Estimates, from a fitted model

For each compound: ML-estimated elastic stiffness c_11 [GPa]; ML-estimated Debye temperature [K]; ML-estimated thermal conductivity [W/(m K)]
AgCl6Cs2Tb: 46.4 170 0.46
Al1.9Fe0.18Ga0.1Mg0.08O4Zn0.74: 287 739 7.2
F3Ge: 45.1 248 2.1
CsNaCl2 (Fm-3m): 38.1 194 1.0
I3KNi: 29.4 126 0.76
Ce2In2O7: 311 429 4.8
BBa3O6Rh: 130 302 1.6
Cd2Si (Fm-3m, No. 225): 107 271 10
Ag0.2Cu0.002Au0.098Se0.7: 42.3 175 0.61
Cl12Hf: 15.0 144 1.2
Co3P5: 336 644 16
BaTa1.8Nb0.2Bi2O9: 184 344 1.4
Ba0.85Mn0.15ClF: 77 253 1.3
DyH3 (dysprosium trihydride): 170 428 6.5
Fe0.82Mn0.18: 202 443 32
AgI0.92Br0.08: 32.2 106 0.22
Cl5Cs3Mn: 28.9 158 0.75
Te0.08Ti0.92S2: 126 319 3.2
GeN2O9Sr2: 77 354 1.4
Cd3Cl14Cs2Na6: 33.9 193 0.77
Fe2Se3 (iron(III) selenide): 31.0 214 3.0
VAlO4: 253 645 4.4
Co6Si6Tm: 350 586 19
Nd2(CO3)3: 137 398 1.9